{"formula": "Cs2HgO2(001) grown on CuGaSe2(101)", "xc": "ML-r2SCAN+rVV10 with HSE06 band edges", "valence offset (film less substrate) [eV]": 0.89}
{"formula": "I-42d MgSiAs2(101) on P42/mnm GeO2(110)", "xc": "ML-r2SCAN+rVV10 with HSE06 band edges", "valence offset (film less substrate) [eV]": 3.09}
{"formula": "RbErS2(0001) grown on GaAs(100), fit 4", "xc": "ML-r2SCAN+rVV10 with HSE06 band edges", "remark": "4f levels left out", "valence offset (film less substrate) [eV]": 0.56}
{"formula": "cubic BN(110) grown on Nd2O3(0001)", "xc": "ML-r2SCAN+rVV10 with HSE06 band edges", "remark": "4f levels left out", "valence offset (film less substrate) [eV]": 0.57}
{"formula": "SrBi2Ta2O9(110) grown on Hg3O4(100) [Pbam]", "xc": "ML-r2SCAN+rVV10 with HSE06 band edges", "valence offset (film less substrate) [eV]": -0.47}
{"formula": "Fm-3m RbBr(110) on Ia-3 La2O3(110)", "xc": "ML-r2SCAN+rVV10 with HSE06 band edges", "valence offset (film less substrate) [eV]": -0.92}
{"formula": "Pb2ZrTiO6(110) [perovskite (100)] grown on LiBr(110)", "xc": "ML-r2SCAN+rVV10 with HSE06 band edges", "valence offset (film less substrate) [eV]": 0.05}
{"formula": "Sr3Sn2O7(100) grown on SnF3(100)", "xc": "ML-r2SCAN+rVV10 with HSE06 band edges", "valence offset (film less substrate) [eV]": -0.37}
{"formula": "Cs2PtC2(11-20) grown on CaIn2P2(0001)", "xc": "ML-r2SCAN+rVV10 with HSE06 band edges", "valence offset (film less substrate) [eV]": -0.66}
{"formula": "BaTiF6(11-20) grown on ZnPtF6(01-12), fit 2", "xc": "ML-r2SCAN+rVV10 with HSE06 band edges", "valence offset (film less substrate) [eV]": -1.41}
{"formula": "TlSe(100) grown on GaSb(111)A", "xc": "ML-r2SCAN+rVV10 with HSE06 band edges", "valence offset (film less substrate) [eV]": -0.38}
{"formula": "CrSBr(001) grown on AlAs(110)", "xc": "ML-r2SCAN+rVV10 with HSE06 band edges", "valence offset (film less substrate) [eV]": -1.10}
{"formula": "AlP(110) grown on LaCrO3(100)", "xc": "ML-r2SCAN+rVV10 with HSE06 band edges", "valence offset (film less substrate) [eV]": 1.92}
{"formula": "KTaO3(100) grown on TlBiTe2(10-14)", "xc": "ML-r2SCAN+rVV10 with HSE06 band edges", "valence offset (film less substrate) [eV]": -2.68}
{"formula": "ZnAl2Te4(100) grown on SnSe(010) [Cmcm]", "xc": "ML-r2SCAN+rVV10 with HSE06 band edges", "valence offset (film less substrate) [eV]": -1.73}
{"formula": "GaAs(111)B grown on Ge2As2Te5(0001)", "xc": "ML-r2SCAN+rVV10 with HSE06 band edges", "valence offset (film less substrate) [eV]": 0.46}